Crystal & Functional & Remark & Young modulus [GPa] \\
\hline
a-AuWSi (atomic ratio Au:W:Si = 49:11:40) & ML-r²SCAN & a learned potential made the glass; the modulus is about 15% above a fully relaxed glass's & 86 \\
a-SnTeSe (atomic ratio Sn:Te:Se = 20:76:4) & ML-r2SCAN+rVV10 & a learned potential made the glass & 22 \\
a-B–Si–Zr–Al–O–N (16.4 at.% B, 15.3 at.% Si, 3.4 at.% Zr, 3.1 at.% Al, 51.9 at.% O and 9.9 at.% N) & ML-r2SCAN+rVV10 & a learned potential made the glass & 68 \\
a-WN (atomic ratio W:N = 79:21, 3.126 g/cc) & ML-r2SCAN+rVV10 & a learned potential made the glass & 439 \\
amorphous Zr51Hf49 oxynitride with 25% N & ML-r2SCAN+rVV10 & a learned potential made the glass & 154 \\
a-LiSiNO (atomic ratio Li:Si:N:O = 11:57:22:10, 2.303 g/cc) & ML-r2SCAN+rVV10 & a learned potential made the glass & 117 \\
a-GaSbTe (atomic ratio Ga:Sb:Te = 25:23:52) & ML-r2SCAN+rVV10 & a learned potential made the glass & 27 \\
amorphous Si47N53 at 2.685 g/cm³ & ML-r2SCAN+rVV10 & a learned potential made the glass & 224 \\
amorphous Ag71W15Ga14 oxide & ML-r2SCAN+rVV10 & a learned potential made the glass & 58 \\
a-BaSiTeSe (atomic ratio Ba:Si:Te:Se = 27:10:22:41) & ML-r2SCAN+rVV10 & a learned potential made the glass & 23 \\
amorphous Ge39In12Se49 & ML-r2SCAN+rVV10 & a learned potential made the glass & 34 \\
amorphous Al41La32Sr27 oxide & ML-r2SCAN+rVV10 & a learned potential made the glass & 79 \\
CoFeB metallic glass (atomic ratio Co:Fe:B = 48:42:10) & ML-r²SCAN & a learned potential made the glass; the modulus is about 15% above a fully relaxed glass's & 161 \\
a-AsSbSe (atomic ratio As:Sb:Se = 23:15:62) & ML-r2SCAN+rVV10 & a learned potential made the glass & 16 \\
a-ZrB (atomic ratio Zr:B = 18:82, 2.198 g/cc) & ML-r2SCAN+rVV10 & a learned potential made the glass & 247 \\
a-Hf–Mg–Sr–O–N (22.6 at.% Hf, 14.3 at.% Mg, 2.8 at.% Sr, 56.8 at.% O and 3.6 at.% N) & ML-r2SCAN+rVV10 & a learned potential made the glass & 133 \\